Please note that all values here are machine-learned estimates of the indicated method's results, not actual calculations or measurements. Some random noise has been added.

Our surrogate hybrid DFT (HSE06) estimate of the binding energy (positive if they attract) (between neutral defects) for interstitial Cl next to interstitial Ta in diamond cubic Si (Fd-3m) is 0.8 eV.
Here the work of separation (relaxed, with the impurity staying on whichever surface gives the lower energy) for NiAl (110)/C49-structured HfSi₂ (101) with 9.4e14 manganese atoms per square centimetre between film and substrate (remark: not checked against measurements) is given by surrogate DFT (r2SCAN) as 3.2 J m⁻².
With exchange and correlation described by surrogate DFT (r2SCAN), the segregation energy for a substitutional beryllium atom at an interface site in the Gd/SiGe (100) stack (remark: an idealized interface) is -1.36 eV.
Result for a vacancy of Hf next to Se on O's site in monoclinic HfO2 (P21/c), surrogate hybrid DFT (HSE06) level, binding energy (positive means attraction) for neutral defects: about 5.59 eV.
The table lists the surrogate r2SCAN+rVV10 relaxed film-substrate work of separation for a film of Al (111) on Ti-terminated aluminium diboride-structured TiB₂ (0001) with 9.0 nitrogen atoms per square nanometre at the interface (remark: this method has passed no lab check, and failed one on pairs that react) as 2.6 J m⁻².
According to surrogate hybrid DFT (HSE06), the pair binding energy (energy cost of separating the pair) for neutral pair from neutral constituents for a complex of an interstitial S atom and an interstitial Zn atom in Cu₂O (Pn3̄m) equals about 2.3 eV.
We consider the Sb–F complex (Sb(Ti)–F(i)) in tetragonal strontium titanate (I4/mcm), for which the surrogate hybrid DFT (HSE06) pairing energy (neutral pair from neutral constituents, > 0 is attractive) is 3.23 eV.
At the surrogate DFT (r2SCAN) level, the relaxed adhesion energy (work per area to split the interface, minimized over which surface keeps the impurity) for Pb (001) on anti-rutile-structured Ti₂N (111) with fluorine at 10.4 atoms per nm² trapped beneath the film (remark: not checked against measurements) is 0.3 J m⁻².
Here the E_b (neutral defects, energy released on pairing) for the Ag interstitial neighboring a substitutional Fe impurity in diamond-cubic Ge is given by surrogate hybrid DFT (HSE06) as 1.7 eV.
Note on the Tl (0001)/ζ-Fe2N-structured W₂C (111) interface with fluorine at a coverage of 0.86 ML (remark: not checked against measurements): interfacial work of separation (both surfaces relaxed, impurity retained by the one that binds it more strongly) with surrogate DFT (r2SCAN) is 0.47 J m⁻².
Estimated binding energy (positive if they attract) (between neutral defects) for the complex formed by O incorporated on the Te sublattice and Br incorporated on the Te sublattice in ZnTe (zinc telluride) (No. 216) (surrogate hybrid DFT (HSE06)): 0.5 eV.
Next is Mn5Si3-structured Ti₅Si₃ (10-10) covered first with carbon at 11.9 atoms per nm² and then with Ta (110) (remark: not checked against measurements), where surrogate DFT (r2SCAN) puts the relaxed adhesion energy (work per area to split the interface, minimized over which surface keeps the impurity) at 2.9 J m⁻².
Method: surrogate DFT (r2SCAN); property: segregation energy per atom (most stable interface position minus a position inside the semiconductor); structure: nitrogen at an interstitial site at the W (bcc)/SiGe (110) interface (remark: an idealized interface); value: about -1.74 eV.
Surrogate hybrid DFT (HSE06) | Au on Ge's site next to Fe on Ge's site in diamond-cubic Ge (Fd-3m) | association energy (neutral pair from neutral constituents, energy cost of separating the pair) | 0.6 eV
The table lists the surrogate hybrid DFT (HSE06) binding energy (positive if they attract) (between neutral defects) for a ruthenium–nitrogen defect pair (Ru_Ge–N_Ge) in zinc-blende SiGe (F-43m, long-range-ordered alloy) as 1.70 eV.
Note on the Ti (0001)/rutile-structured ZnF₂ (100) boundary decorated with an amount of hydrogen equivalent to 1 ML (remark: not checked against measurements): relaxed adhesion energy (work per area to split the interface, minimized over which surface keeps the impurity) with surrogate DFT (r2SCAN) is 1.13 J m⁻².
